Machine-learning estimates, not calculations

estimated HSE06 predicts that Sn on the Si site next to a missing O atom in α-quartz SiO2 has an association energy for Sn_Si(-1) + v_O(-1) → Sn_Si–v_O(-2) of 2.14 eV.

surrogate HSE06 gives W on the Sn sublattice paired with a single Ca atom replacing Sn at nearest-neighbour distance in rutile SnO2 (P42/mnm) a binding energy (positive if they attract) (Ca_Sn(-1) + W_Sn(+2) → Ca_Sn–W_Sn(+1)) of 1.57 eV.

ML-predicted HSE06 gives Ge on the Ca site paired with a Ca vacancy in the 0 charge state in fluorite CaF2 a migration enthalpy of 2 eV.

ML-estimated HSE06 predicts that substitutional Mg on the Hf site directly beside the Be_i defect in monoclinic HfO2 (remark: shallow levels aren't counted) has a +2/0 level relative to the VBM of 0.67 eV.

estimated HSE06 gives the H_i-Mn_i complex in zinc-blende GaAs a binding energy (positive if they attract) (H_i(-1) + Mn_i(+1) → H_i–Mn_i(0)) of 1.38 eV.

estimated HSE06 predicts that the Au_C-O_i complex in 4H-SiC has a binding energy (positive if they attract) (Au_C(+1) + O_i(0) → Au_C–O_i(+1)) of 1.36 eV.

estimated r2SCAN gives Al_Zr with a neighbouring V_Zr carrying total charge -5 in ZrO2 (monoclinic) a migration enthalpy of 2.21 eV.

ML-estimated HSE06 predicts that Al occupying one Ge site with In on the Ge sublattice as its nearest neighbour in germanium (remark: shallow levels aren't counted) has a 0/-1 level, VBM-referenced of 0.15 eV.

ML-predicted HSE06 predicts that the 1NN complex of Sn substituting for B with a single P atom replacing N in cubic BN has a binding energy (positive if they attract) (P_N(0) + Sn_B(+1) → P_N–Sn_B(+1)) of -0.4 eV.

surrogate HSE06 gives Mg on the Si site next to substitutional Sc on the Si sublattice in β-Si3N4 a stabilization energy of the pair in Mg_Si(-1) + Sc_Si(-1) → Mg_Si–Sc_Si(-2) of -0.28 eV.

ML-HSE06 predicts that substitutional Te on the O sublattice paired with interstitial Ni in α-Al2O3 (remark: shallow levels aren't counted) has a location of ε(+1/0) above the valence band edge of 4.43 eV.

ML-HSE06 gives the Li-on-Zn substitution paired with Ge at a site normally held by Zn at nearest-neighbour distance in wurtzite ZnO (P63mc) a complex binding energy for total charge +1 of 1.1 eV.

ML-HSE06 gives the B_Si-La_Si complex in Si2N2O (Cmc21) (remark: shallow levels aren't counted) a +1/0 thermodynamic level (from VBM) of 0.71 eV.

ML-r2SCAN gives the Ta interstitial with charge +1 in cuprite Cu2O a migration barrier of 0.97 eV.

ML-estimated HSE06 gives Na on In's site next to Ti on In's site in bixbyite In2O3 (Ia-3) a binding energy of the 0 complex of 0.78 eV.

ML-estimated HSE06 gives the Lu_Ga-Cl_i pair in β-Ga2O3 a binding energy (positive if they attract) (Lu_Ga(0) + Cl_i(0) → Lu_Ga–Cl_i(0)) of 0.38 eV.

ML-HSE06 predicts that a complex of Ca at an Al site and an extra, interstitial Cl atom in zinc-blende AlAs has a fixed-charge binding energy (q = -2) of 0.08 eV.

ML-predicted r2SCAN predicts that S atom at an interstitial site [+2] in YF3 (Pnma) (orthorhombic) has a migration barrier of 1.26 eV.

ML-predicted HSE06 gives the nearest-neighbour configuration of the Sr_Hf substitutional defect and a single C interstitial in HfZrO4 (Pc) (an ordered alloy) a binding energy (positive if they attract) (Sr_Hf(-1) + C_i(+4) → Sr_Hf–C_i(+3)) of 1.21 eV.

ML-HSE06 gives Ni replacing a W atom next to Ti on the W site in bulk 2H-WS2 (remark: shallow levels aren't counted) a ε(-2/-3) above the valence band maximum of 1.49 eV.

ML-estimated r2SCAN predicts that Ti_Si with a neighbouring V_Si in CoSi2 (fluorite-type) has a hopping barrier for long-range diffusion of 1.96 eV.

ML-estimated HSE06 gives aluminum in place of one carbon atom paired with a fluorine interstitial in C (Fd-3m) a binding energy (positive if they attract) (Al_C(+1) + F_i(-1) → Al_C–F_i(0)) of 2.94 eV.

surrogate HSE06 gives a substitutional phosphorus dopant next to vanadium at an interstitial site in diamond cubic elemental silicon (Fd$\bar{3}$m, no. 227) a complex binding energy ((P$_\text{Si}$–vanadium$_\text{i}$)$^{+2}$ from P$_\text{Si}^{+1}$ + vanadium$_\text{i}^{+1}$, positive means attraction) of -0.3 eV.

ML-predicted r2SCAN gives the 0 state of interstitial Pt in LaAlO3 (R-3c) (rhombohedral) a migration barrier of 1.4 eV.

estimated HSE06 predicts that Fe on Al's site next to Sc on Al's site in wurtzite AlN has a charge-conserving binding energy for Fe_Al(-1) + Sc_Al(0) → Fe_Al–Sc_Al(-1) of 0.16 eV.

ML-estimated HSE06 gives an empty O lattice site as a nearest neighbour of a vacant O site in MgO (Fm-3m) (remark: shallow levels aren't counted) a +3/+2 level relative to the VBM of 2.14 eV.

ML-HSE06 predicts that the 1NN complex of the S-on-Ge substitution with the O_i defect in SiGe, ordered as zinc blende (the real alloy is random) has a charge-conserving binding energy for S_Ge(+2) + O_i(0) → S_Ge–O_i(+2) of 0.38 eV.

ML-predicted HSE06 gives the nearest-neighbour pair of the Nb_Ga substitutional defect and the F-on-N substitution in wurtzite GaN (remark: shallow levels aren't counted) a +1/0 ionization level above the VBM of 2.61 eV.

ML-estimated HSE06 predicts that the Ba_Hf substitutional defect and the H interstitial side by side in hafnon, HfSiO4 has a complex binding energy for total charge +1 of 0.68 eV.

ML-predicted HSE06 predicts that Zr on La's site next to interstitial vanadium (V, which isn't a vacancy) in hexagonal La2O3 (P-3m1) has a pairing energy for neutral defects (> 0 is attractive) of 0.95 eV.

estimated HSE06 predicts that a Ni interstitial beside a N atom occupying an O site in anatase (TiO2) has a binding energy at E_F = mid-gap of -0.82 eV.

ML-predicted HSE06 predicts that the nearest-neighbour pair of Nb occupying one Si site and an extra Cu atom between lattice sites in zircon, ZrSiO4 (remark: shallow levels aren't counted) has a -1/-2 ionization level above the VBM of 5.99 eV.